Surrogate-model predictions

{"formula": "BaAl2O4 (0001) with a Cs (111) overlayer", "xc": "estimated r2SCAN+rVV10", "remark": "this method failed a lab check: work of separation", "work of separation per unit area [J m⁻²]": 0.63}
{"formula": "Fm-3m SrF2(110) on Cmc21 BaZnF4(010)", "xc": "estimated r2SCAN+rVV10", "work of separation per unit area [J m⁻²]": 1.13}
{"formula": "HoMg (100) with a TiN (100) overlayer", "xc": "estimated r2SCAN+rVV10", "work of separation per unit area [J m⁻²]": 1.99}
{"formula": "ScF3 (100) with a LaTe (100) overlayer", "xc": "estimated r2SCAN+rVV10", "remark": "this method failed a lab check: work of separation", "work of separation per unit area [J m⁻²]": 0.66}
{"formula": "Fd-3m LiZn(111) on Pm-3n W(111)", "xc": "estimated r2SCAN+rVV10", "work of separation per unit area [J m⁻²]": 3.39}
{"formula": "Ca3AsN (100) with a TaTe4 (110) overlayer", "xc": "estimated r2SCAN+rVV10", "remark": "this method failed a lab check: work of separation", "work of separation per unit area [J m⁻²]": 0.94}
{"formula": "monoclinic HfZrO4 (001) [ferroelectric hafnia (100)] with a MoSi2 (001) overlayer", "xc": "estimated r2SCAN+rVV10", "remark": "this method failed a lab check: work of separation", "work of separation per unit area [J m⁻²]": 1.7}
{"formula": "Ni (100) with a PdSi (111) overlayer", "xc": "estimated r2SCAN+rVV10", "work of separation per unit area [J m⁻²]": 4.66}
{"formula": "FeS2 (100) with a Ga2AsP (100) [zincblende (110)] overlayer", "xc": "estimated r2SCAN+rVV10", "work of separation per unit area [J m⁻²]": 0.96}
{"formula": "Ag (001) on B2O3 (01−11)", "xc": "estimated r2SCAN+rVV10", "remark": "this method failed a lab check: a work of adhesion's change between two substrates", "interface separation energy [J m⁻²]": 0.36}
{"formula": "ZrSi2 (010) with an IrGe (011) overlayer", "xc": "estimated r2SCAN+rVV10", "work of separation per unit area [J m⁻²]": 3.43}
{"formula": "AgMg (110) on KTaO3 (110)", "xc": "estimated r2SCAN+rVV10", "remark": "this method failed a lab check: a work of adhesion's change between two substrates", "interface separation energy [J m⁻²]": 1.1}
{"formula": "CuS2 (100) with a δ-NbN (100) overlayer", "xc": "estimated r2SCAN+rVV10", "work of separation per unit area [J m⁻²]": 1.77}
{"formula": "P4/mmm SrNb4O6(001) on Fm-3m Co2FeAl(100)", "xc": "estimated r2SCAN+rVV10", "work of separation per unit area [J m⁻²]": 2.87}
{"formula": "Ni (111) on Mo-ended Mo3Si (110)", "xc": "estimated r2SCAN+rVV10", "remark": "this method has passed no lab check, and failed one on pairs that react", "interface separation energy [J m⁻²]": 4.48}
{"formula": "hexagonal CdSe (0001)A with a Ta4AlC3 (0001) overlayer", "xc": "estimated r2SCAN+rVV10", "remark": "this method failed a lab check: work of separation", "work of separation per unit area [J m⁻²]": 2.71}